Properties predicted by machine learning for real and hypothetical materials

When melt-quenched amorphous As–Sb–Se (29 at.% As, 11 at.% Sb and 60 at.% Se) is calculated with an ML model of a learned potential, the specific mass is 4.5 g cm⁻³.
When K2SnF6 (#164) is calculated with ML-r²SCAN, the high-frequency dielectric constant ε∞ is 2.1.
When the interface of β-Al1.25In0.5Ga0.25O3 with β-(Al0.625Ga0.375)2O3 on a (010) β-Al1.25Ga0.75O3 substrate is calculated with an ML model of a dielectric-dependent hybrid+SOC (remark: this method failed a lab check), the valence-band offset (β-Al1.25In0.5Ga0.25O3 minus β-Al1.25Ga0.75O3) is 0.0 eV.
When the ErH2/diamond(111) interface is calculated with ML-r²SCAN, the interfacial energy σ is 2.7 J m⁻².